InCaO4 (I4122) was studied in ML-r2SCAN+U (remark: without LO-TO splitting), where its highest-frequency Γ mode without LO–TO splitting equals 928 1/cm.

CsSmTiO4 (P4/nmm) was studied in ML-DFT (r2SCAN) (remark: without LO-TO splitting), where its highest-frequency Γ mode without LO–TO splitting equals 813 1/cm.